Ba5CaGa2N6 (P1, triclinic) by ML-r²SCAN => equivalent Debye temperature for the first phonon frequency moment 446 K
Ba2MgPN (P21/m) by ML-r²SCAN+rVV10 shifted to the HSE06 gap => direct absorption edge (α = 10 μm⁻¹) 2.4 eV
amorphous Al91Fe9 oxide by ML-r²SCAN+rVV10 (remark: a learned potential made the glass) => bond length (mean) 1.83 angstrom
NiSi2Sr3Zn5 (Pmmm, orthorhombic) by ML-r²SCAN => reflectance (λ = 633 nm) 54 %
Sc3NiO7 (Cmcm) by ML-r²SCAN shifted to the HSE06 gap => long-wavelength refractive index 3.0
Ag2BaO8P2Sr (R3c, rhombohedral) by ML-r²SCAN + SOC => linear spin-splitting coefficient for holes 0.073 eV Å
Na3PuO4(OH)2 (Fdd2) by ML-r²SCAN shifted to the HSE06 gap => refractive index along the c axis at 589 nm 1.8
Ba2BiGeP (P21/m, monoclinic) by ML-r²SCAN+rVV10 => shear-wave speed cs 1.3 km/s